Pnma Ba3GeO(010) on C2/c BiVO4(010) by ML-r2SCAN+rVV10 with HSE06 band edges → hole barrier from the film into the substrate 2.85 eV